Estimates from a network trained on simulations for known or invented materials (not calculations):

crystal & symmetry & case & functional & remark & result \\
\hline
tetragonal intermetallic La5Mg2Hf & P4_2/mnm & - & ML-r²SCAN & - & states at Fermi level with spin-orbit coupling 1.12 per eV per atom \\
hexagonal Sc7Te4Ir2PdSe2 & P6/m & - & ML-r2SCAN+rVV10 & probably metallic, and in good metals electrons carry most of the heat & minimum lattice thermal conductivity 0.625 W/(m K) \\
rhombohedral barium titanium fluoride (BaTiF6) & R-3 & - & ML-r²SCAN & - & highest polar longitudinal frequency 689 cm-1 \\
hexagonal yttrium silver tin sulfide (Y3AgSnS7) & P6_3 & H interstitial defect, defect formation energy minimized over growth conditions & ML-r2SCAN with HSE06 band edges & further charges may be stable & formation energy with Fermi level at valence band top (charge -1) 3.59 eV \\
cubic perovskite RbCoF3 & - & - & ML-r2SCAN+U & - & largest spin moment within a sphere 2.68 μB \\
tetragonal intermetallic Zr2MoAl & P4/mmm & - & ML-r²SCAN & - & interband ε2 (0.5 eV) 41.3 \\
SrCr2O4 & Pmmn & - & ML-r2SCAN+U & - & elastic constant (C12) 65 GPa \\
BaAl2Se4 & Cccm & - & ML-r2SCAN+rVV10 shifted to the HSE06 gap & - & refractive index at 589 nm (along c) 2.27 \\